PrIrSi3 (space group I4mm), Ir and Si on each other's sites, charge: 0 / ML-r2SCAN / swap energy ΔE$_{swap}$ for two nearby atoms: 1.52 eV
FeNi$_{4}$Cu$_{3}$O$_{12}$ (space group Im$\bar{3}$, cubic) / ML-r2SCAN / compression modulus: 223 GPa
amorphous SiO2/HfO2 with an oxide layer of 75% Ba and 25% Lu / ML-r2SCAN (remark: a learned potential made the glass; this method failed a lab check; the HfO2 is largely crystalline) / ΔV$_{th}$: -1.128 V
amorphous Nb39Te39Se22 / ML-r2SCAN+rVV10 (remark: a learned potential made the glass) / E: 41.5 GPa
YF$_{3}$(001)/Bi(0001) interface / ML-r2SCAN+rVV10 with HSE06 band edges / Φ$_{Bn}$: 4.44 eV
junction between In$_{0.3125}$Ga$_{0.6875}$As and In$_{0.5625}$Al$_{0.4375}$As (substrate: GaAs(001)) / ML-HSE06+SOC (remark: this method failed a lab check) / CBM of In$_{0.5625}$Al$_{0.4375}$As relative to In$_{0.3125}$Ga$_{0.6875}$As: 0.33 eV
CdSiP$_{2}$ (cadmium silicon diphosphide) (space group I$\bar{4}$2d, tetragonal), point defect As$_\text{Si}$ / ML-r2SCAN with HSE06 band edges (remark: further charges may be stable) / transition level ε(+1/0) measured from the VBM: 1.53 eV
Ag$_{8}$Al$_{11}$Be$_{3}$SbO$_{25}$ (space group I4/mmm, tetragonal) / ML-r2SCAN+rVV10, quasi-harmonic to first order / average linear CTE at 300 K (r2SCAN): 6.2 10⁻⁶/K
ordered Pm$_{3}$GaSe$_{1.5}$S$_{4.5}$ (space group Cc, monoclinic) / ML-r2SCAN / optical dielectric constant calculated with r2SCAN: 7.15
In(001)/single-layer WS$_{2}$ / ML-r2SCAN+rVV10 with HSE06 band edges (remark: this method failed a lab check) / Φ$_{Bn}$: 0.48 eV
(10$\bar{1}$2)-oriented La$_{7}$ZnFeGe$_{6}$Pt$_{2}$ surface (space group P3m1, trigonal) / ML-PBEsol / surface energy σ: 1.04 J/m²
Al$_{2}$GaZn$_{8}$ (space group C2/m, monoclinic) / ML-r2SCAN / elastic shear modulus: 22.2 GPa